monoclinic Ti₂H₂₇C₁₈N₅ [#14]; ML-r²SCAN+rVV10; hole effective mass 7.9 m0
CsCaAsSe4 [P21/m]; ML-r²SCAN+rVV10; hole effective mass 1.10 m0